Machine-learning estimates, not calculations

film of perovskite LaLuO<sub>3</sub>(100) on cubic AlAs(110) by ML-predicted r2SCAN+rVV10 -> interface separation energy 2.02 J/m^2
FeB-structured ZrSi(111) covered by Pt(111) by ML-predicted r2SCAN+rVV10 (remark: this method has passed no lab check, and failed one on pairs that react) -> work of interfacial separation per unit area 4.56 J/m^2